Estimates for ideal, clean interfaces

ML-estimated r2SCAN+rVV10 run on hexagonal Zr(0001)/hexagonal Li3P(10-10) stack (remark: this method failed a lab check: work of separation) finished: work of separation = 1.4 J/m²
ML-estimated r2SCAN+rVV10 run on Pd2Si(10−11)–Au(111) interface (remark: this method has passed no lab check, and failed one on pairs that react) finished: work of separation = 2.3 J/m²